Estimated by a model fitted to DFT

formula & system & theory & remark & thermodynamic charge transition level (+3/+2) from the valence band [eV] \\
\hline
3C-SiC & nearest-neighbor pair of a Mn_i interstitial and phosphorus in place of one silicon atom & ML-HSE06 & shallow levels aren't counted & 0.38 \\